# Output of a DFT surrogate for real and hypothetical materials (not first-principles results)

With ML-r2SCAN meta-GGA, we obtain for KYbSe₂O₈ (Pbcn, orthorhombic) an effective mass of electrons of 36 m₀.
With ML-r2SCAN+rVV10, we obtain for a neutral vacant Sb site (VSb) in TlSbSe₂ (R3̄m, rhombohedral) (Sb-rich regime) a ΔE_f of 0.83 eV.